A fitted model's guesses:

crystalline WAlC2 on a hafnium silicate substrate, interfacial oxygen 4.5 nm⁻² by ML-DFT-r2SCAN (remark: a learned potential made the glass; this method failed a lab check) → effective work function 4.21 eV
largely disordered Hf3Re on amorphous Al2O3 by ML-DFT-r2SCAN (remark: a learned potential made the glass; this method failed a lab check) → effective work function 3.59 eV
AuPb on an alumina substrate, interfacial oxygen 4.5 nm⁻² by ML-DFT-r2SCAN (remark: a learned potential made the glass; this method failed a lab check) → effective work function 5.08 eV
crystalline V3Ag on a zirconia substrate, interfacial oxygen 2 nm⁻² by ML-DFT-r2SCAN (remark: a learned potential made the glass; this method failed a lab check) → effective work function 3.72 eV